Estimates, from a fitted model

For each compound: ML-estimated band-gap energy [eV]; ML-estimated Young modulus [GPa]; ML-estimated incompressibility [GPa]; ML-estimated formation enthalpy [eV/atom]; ML-estimated linear thermal expansion coefficient [10⁻⁶/K]
Ga0.27Cu2Ge0.73Se3 is 1.10 63 58 -0.34 9.5
SrGeN2 is 3.36 129 115 -0.79 8.5
Ca0.99Sr0.01Ge2O5 is 4.92 184 154 -2.40 8.1
Ce0.92La0.08O1.955 is 3.19 212 198 -3.80 11.2
CsTeBr2Cl is 2.01 16.9 12.7 -1.18 38.0
ZnH8CrO8 is 3.06 36.9 29.4 -1.22 22.0
LaFe3Cr4O12 is 1.53 248 206 -2.32 8.3
Cs4Na3Ti2Ag5S10 is 2.09 33.7 26.1 -1.11 23.6
Pb0.88Sn0.12Te is 0.19 61 41.3 -0.36 20.8
Cs2KInCl6 is 4.83 23.7 18.3 -2.01 32.5
PbTe0.5Se0.3325O0.0175S0.15 is 0.35 61 45.0 -0.42 20.3
Ge4Te0.9S0.1Se3 is 0.81 45.6 36.6 -0.25 14.6
Li0.5K0.5GaGe2Se6 is 2.39 37.5 27.0 -0.66 12.8
Ba2NaCu3O5 is 1.02 90 71 -1.72 15.5
Dy3O12Sb5 (#217) is 3.19 87 67 -2.42 9.4
Cs2NbCd3AgS7 is 2.37 34.6 28.5 -0.98 17.0
Rb3In2Br9 is 3.43 16.7 13.0 -1.51 33.1
NaMn0.3Ca0.7P3O9 is 5.47 78 60 -2.64 13.7
CsDy2CuS4 is 2.01 77 57 -1.90 14.5
BiMgAsSe is 0.61 47.4 40.9 -0.62 12.9
BaHgSiTe4 is 1.61 31.5 23.5 -0.72 16.6
KZn2IO2 is 4.12 44.7 37.6 -1.63 20.4
Ag5SbS3.84Se0.16 is 1.48 27.8 38.2 -0.18 18.5
Ti0.95MnGe0.05O3 is 2.46 195 173 -2.80 8.9